Estimates only: a machine-learned model predicted what each named method would give, and no value below is a calculation or measurement. Some random noise has been added.

If ML-r2SCAN is used for the a-Ta0.7La0.3O2.2/Si(100) interface with substitutional Bi on the Si site (remark: an idealized interface; a learned potential made the glass), the resulting segregation energy (best interface site versus semiconductor bulk, negative values favour pile-up) is about -0.4 eV.
What does ML-r2SCAN+rVV10 give for the relaxed work of separation (cost per unit area of detaching the film, with the impurity on the more favourable face) of Ag(001) in contact with TaSi2(11-21) (C40 type) across an interface containing Mg at 1/2 monolayer coverage (remark: this method has passed no lab check, and failed one on pairs that react)? about 2.1 J m-2.
The ML-r2SCAN+rVV10 functional places the relaxed work of separation for MoSi2(101) (molybdenum disilicide type) covered first with Al at an areal density of 8.0 nm^-2 and then with W(110) (remark: this method has passed no lab check, and failed one on pairs that react) at about 3.30 J m-2.
Checked the ML-r2SCAN work of adhesion (energy per area to part the interface into relaxed surfaces, leaving the impurity where the energy is lower) for the interface between Pt(111) and Li2SiO3(100) (lithium metasilicate type) containing S at a dose of 1.0e15 cm^-2 (remark: not checked against measurements) and got 0.12 J m-2.
The ML-r2SCAN number for the segregation energy (negative when the best interface site is more stable than a site inside the semiconductor) of a single Ni interstitial placed at the Y5Sn3-on-Si(100) interface (remark: an idealized interface) is -1.2 eV.
Within the ML-r2SCAN approximation, the relaxed adhesion energy (work per area to split the interface, minimized over which surface keeps the impurity) for the interface between Rh(001) and Sc2O3(110) (bixbyite type) containing H at an areal density of 13.2 nm^-2 (remark: not checked against measurements) takes the value about 0.64 J m-2.
The ML-HSE06 data give the pairing energy (neutral defects, energy cost of separating the pair) for a Ca–O defect pair ($\mathrm{Ca_{Si}}$–$\mathrm{O_{Ge}}$) in zinc-blende Si$_{0.5}$Ge$_{0.5}$ (F$\bar{4}$3m, #216, ordered alloy phase) as about 3.52 eV.
For interstitial Fe next to interstitial vanadium in cubic Sc2O3 (Ia-3), the binding energy (positive if they attract) (between neutral defects) expected from ML-HSE06 is 0.12 eV.
With exchange and correlation described by ML-r2SCAN+rVV10, the work of separation (relaxed, with the impurity staying on whichever surface gives the lower energy) for Ag(111) deposited over 1 ML of Mg on Nb2O5(111) (B-type pentoxide type) (remark: this method failed a lab check: a work of adhesion's change between two substrates) is about 2.1 J m-2.
Q: What is the ML-HSE06 binding energy Eb (positive if bound) for neutral pair from neutral constituents for interstitial H next to interstitial S in tetragonal SrTiO3 (I4/mcm)? A: about 2.5 eV.
For the total binding energy (energy released on assembling the neutral cluster from isolated neutral defects) of a monovacancy with two N and one Mg substituted in its first shell in diamond-cubic Ge (Fd-3m), ML-HSE06 yields about 4.8 eV.
This section concerns interstitial Zr at the buried interface of ZrSi2-covered Ge(100) (remark: an idealized interface), whose segregation energy (dopant energy at the best interface site minus that inside the semiconductor) in ML-r2SCAN is -2.53 eV.
What does ML-HSE06 give for the binding energy (positive if they attract) (between neutral defects) of chlorine at the nitrogen position next to molybdenum at the aluminum position in 2H-AlN? 0.6 eV.
